Estimates for ideal, clean interfaces

{"compound": "Pnma Fe3C(110) on P63/mmc Ru(0001)", "method": "ML-estimated r2SCAN+rVV10", "ideal work of separation (W_sep) [J/m2]": 4.96}
{"compound": "tetragonal Fe₂B(101)/rhombohedral Pt₃Te₄(0001) interface", "method": "ML-estimated r2SCAN+rVV10", "ideal work of separation (W_sep) [J/m2]": 1.35}
{"compound": "P42/mnm TiO2(101) on Pnma AlO2H(100)", "method": "ML-estimated r2SCAN+rVV10", "ideal work of separation (W_sep) [J/m2]": 2.11}
{"compound": "Au(111)/antifluorite-structured Na₂O(111)", "method": "ML-estimated r2SCAN+rVV10", "remark": "this method failed a lab check: a work of adhesion's change between two substrates", "separation work [J/m2]": 0.69}
{"compound": "hexagonal Ti₃Se₄(101̄0)/hexagonal Ru₇B₃(101̄0) interface", "method": "ML-estimated r2SCAN+rVV10", "ideal work of separation (W_sep) [J/m2]": 2.96}
{"compound": "Ce(001)/ZrO2-terminated cubic perovskite-structured BaZrO₃(001)", "method": "ML-estimated r2SCAN+rVV10", "remark": "this method failed a lab check: a work of adhesion's change between two substrates", "separation work [J/m2]": 1.59}
{"compound": "Pnma Ir2Si(100) on Fm-3m NaCl(100)", "method": "ML-estimated r2SCAN+rVV10", "remark": "this method failed a lab check: work of separation", "ideal work of separation (W_sep) [J/m2]": 0.73}
{"compound": "Pnma IrGe(011) on R-3m RbTbSe2(0001)", "method": "ML-estimated r2SCAN+rVV10", "remark": "this method failed a lab check: work of separation", "ideal work of separation (W_sep) [J/m2]": 0.44}
{"compound": "cubic PrCd(111)/cubic KBr(100) interface", "method": "ML-estimated r2SCAN+rVV10", "remark": "this method failed a lab check: work of separation", "ideal work of separation (W_sep) [J/m2]": 0.41}
{"compound": "Pnnm FeSe2(101) on I-42d CuInS2(101)", "method": "ML-estimated r2SCAN+rVV10", "ideal work of separation (W_sep) [J/m2]": 0.58}
{"compound": "orthorhombic K₂PtS₂(001)/tetragonal Ba₄As₂O(001) interface", "method": "ML-estimated r2SCAN+rVV10", "ideal work of separation (W_sep) [J/m2]": 0.66}
{"compound": "R-3m Bi3Se4(0001) on Im-3m Fe(110)", "method": "ML-estimated r2SCAN+rVV10", "ideal work of separation (W_sep) [J/m2]": 2.38}